yttrium silicon aluminum oxynitride glass (Si/(Y+Si+Al) = 0.4, Al/(Y+Si+Al) = 0.15, N/(N+O) = 0.37)
functional: ML-r2SCAN meta-GGA
remark: a learned potential made the glass
E_form: -2.62 eV/atom

Si0.61La0.33Ti0.06O1.84 glass
functional: ML-r2SCAN meta-GGA
remark: a learned potential made the glass
E_form: -3.22 eV/atom